Estimated by a model fitted to DFT

- HfO2 in Pca21, F on O's site next to interstitial N: estimated HSE06 (remark: shallow levels aren't counted) ε(0/-2) above the valence band maximum 5.31 eV
- α-quartz SiO2, Ca_Si-Hf_Si complex: ML-estimated HSE06 complex binding energy, Ca_Si(-1) + Hf_Si(0) → Ca_Si–Hf_Si(-1) 0.51 eV
- 4H-SiC in P63mc, nearest-neighbor pair of S at a C site and Cl replacing a C atom: surrogate HSE06 defect-pair binding energy for Cl_C(-1) + S_C(0) → Cl_C–S_C(-1) 0.51 eV
- α-Al2O3, F on O's site next to Nb on Al's site: estimated HSE06 binding energy (positive if they attract) (between neutral defects) 1.85 eV
- bulk hexagonal BN, W_B-V_B complex: ML-HSE06 energy lowering upon pairing, W_B(0) + v_B(-2) → W_B–v_B(-2) 3.68 eV
- m-ZrO₂, interstitial vanadium adjacent to interstitial fluorine: ML-estimated DFT-HSE06 (remark: shallow levels aren't counted) (2+/1+) CTL above the VBM 2.55 eV
- wurtzite GaN, nearest-neighbour pair of the W-on-Ga substitution and one Cl atom in an interstitial position: surrogate HSE06 (remark: shallow levels aren't counted) transition level above valence band (+2/+1) 1.78 eV
- diamond (C), tin at a carbon site beside silicon in place of one carbon atom: estimated HSE06 binding energy (positive if they attract) (Si_C(0) + Sn_C(0) → Si_C–Sn_C(0)) -3.18 eV